Estimates, from a fitted model

# ML-estimated characteristic Debye temperature [K]; ML-estimated bulk modulus [gigapascals]; ML-estimated atomic volume Ω [Å³]; ML-estimated polycrystalline Young's modulus [GPa]
GaLaPd: 202 79 21.8 64
Pr3Si13Rh4: 420 130 16.76 180
EuMn2 (Fd-3m): 238 53 20.0 74
InSe2: 182 32.2 26.1 40
Be3Al2Ge3.6Si2.4O18: 675 162 11.66 190
LaRu0.95Mn0.05Si3: 395 117 17.93 160
YPt3P: 228 170 16.98 160
ScF2Ga4: 326 75 15.87 90
SrMgPd2: 227 61 21.2 67
NbSiCoRu: 349 230 13.33 230
EuFeSb2 (Imm2): 222 51 24.6 79
Na3MgSbRuO7: 478 108 11.28 140
Cr2B0.6P0.4: 668 212 10.40 350
Sr2MnZn2P2O2: 290 71 16.86 120
BaFe2Ge2: 279 65 20.3 90
CuFeSbF (P4/nmm, #129): 235 80 15.37 67
AgBi: 120 49.6 24.7 34
Mn1.7Co8.3: 449 158 11.56 210
BaHfZrTiV: 200 58 24.2 71
Sb2OsS: 232 95 21.5 110
ErPt: 210 123 20.9 110
GaOTi2: 469 165 13.04 200
TmCuSb2: 208 76 22.1 73
Co4Rh (P63/mmc): 417 193 11.74 220
Mg3Al2Ge3O12: 665 161 9.87 220
NbNi2Ge: 235 182 13.13 130
BaCs2SiTe4 (I222, #23): 112 14.4 42.6 17
LiB2Re: 517 189 9.90 300
BaBi2: 142 36.5 36.5 45
Cr3As3Au2: 233 100 17.00 110
YRu2: 263 174 17.71 120
Nb3AlC2: 590 211 13.29 320